ML estimates for possibly hypothetical materials (not calculations):

Formula	Functional	Interfacial energy per unit area (γ_int) [J/m^2]
Pd2Si/N-terminated diamond(110) metal-semiconductor junction	ML-r2SCAN	5.07
YSe on diamond(001)	ML-r2SCAN	3.75